PdSn4/SiGe(100); ML-DFT-r2SCAN; specific interface energy γi: 0.65 J/m^2
ZrMo19N4 (I4/mmm, #139); ML-DFT-r2SCAN; ΔEf: -0.25 eV/atom
Be2CuOsO6 (I4/m); ML-DFT-r2SCAN; predicted E_gap: 0.00 eV
Rh3PdAl4 (P4/mmm, #123), Rh and Pd on each other's sites, charge: 0; ML-DFT-r2SCAN; antisite pair formation energy (nearby sites): 0.07 eV
InxGa1−xSb (x = 0.1875)/AlxGa1−xP (x = 0.6875) heterojunction (substrate: InAs(001)); ML-HSE06 with spin–orbit coupling (remark: this method failed a lab check); hole barrier from the first layer into the second layer: 0.93 eV
AgTc/a-Al2O3; ML-DFT-r2SCAN (remark: a learned potential made the glass; this method failed a lab check); effective work function: 4.04 eV
rhombohedral Bi2Te2S(0001) deposited on tetragonal PbTiO3(100); ML-r2SCAN+rVV10 with HSE06 band edges; hole barrier from the film into the substrate: 0.49 eV
CdCuP2O7 (C2, #5); ML-HSE06, on the structure from r2SCAN+U; optical permittivity ε_opt: 3.05